The numbers that follow are not calculations or measurements: all are machine-learned estimates of what the specified method would give. Some random noise has been added.

If surrogate HSE06 is used for a vacancy of O next to interstitial Co in alpha-SnO (P4/nmm), the resulting binding energy of the complex (neutral pair from neutral constituents, positive = bound) is about 0.85 eV.
The predicted relaxed separation energy per unit area for RuAl(110) on Sr-terminated SrZrO$_{3}$(101) (orthorhombic perovskite type) with 1.3e15 Cl atoms per square centimetre trapped beneath the film (remark: not checked against measurements), using surrogate r2SCAN, is about 0.85 J m-2.
Q: What is the surrogate HSE06 binding energy of the added interstitial for a single S3V defect in Ge with interstitial Au attached (remark: all defects neutral)? A: about 2.77 eV.
For reference, the surrogate r2SCAN energy of segregation (dopant at the optimal interface site minus dopant in the semiconductor) for In at a site normally held by Si located at the SiGe(100)/Gd$_{3}$Si$_{5}$ (AlB2 type with ordered vacancies) boundary (remark: an idealized interface) is -1.17 eV.
Surrogate HSE06 predicts the E_bind (energy cost of separating the pair) for neutral defects for the (Mn(i) + Ni(i)) complex in monoclinic zirconium(IV) oxide (P21/c, monoclinic) to be 0.2 eV.
When an interface between BaGe$_{6}$ (relaxed from COD 4341768) and Si(110) containing one C atom in an interstitial position (remark: an idealized interface) is treated with surrogate r2SCAN, the interface segregation energy (referenced to the dopant inside the semiconductor, negative if the best interface site attracts it) is -0.8 eV.
Surrogate r2SCAN | Se on a host lattice site at the boundary between Si(111) and a film of IrGa (remark: an idealized interface) | segregation energy (minimum dopant energy over interface sites minus its energy within the semiconductor) | -2.37 eV
Surrogate r2SCAN segregation energy per atom (most stable interface position minus a position inside the semiconductor) for Sn on the Si sublattice placed at the Er (hcp)-on-Si(111) interface (remark: an idealized interface): 0.2 eV.
Using surrogate r2SCAN, we find that the dopant segregation energy (best interface site relative to the semiconductor interior, negative if the interface is preferred) for the Sc interstitial in the interfacial region of TiAl$_{3}$ (D022)/Si(111) (remark: an idealized interface) is -2.2 eV.
